Compound; Space group; Functional; Predicted Eg [eV]
Ca3Pd6Sn2 intermetallic; Im-3m; ML-r2SCAN; 0.0
Cs3RbTh8Sb12 (cesium rubidium thorium antimonide); C2/c; ML-r2SCAN; 0.5
WSeO; Cccm; ML-vdW-DF3-opt2; 0.3
Na2TaPtBi2 intermetallic; P-4m2; ML-r2SCAN+rVV10; 0.0
KEuPS4; Pnma; ML-r2SCAN+rVV10; 0.4
ordered CaSn3.5Ge0.5; P4mm; ML-r2SCAN; 0.0
SrRh(PO4)2; C2/m; ML-r2SCAN; 0.2
KNa3YSc3S8; P4_122; ML-r2SCAN; 2.3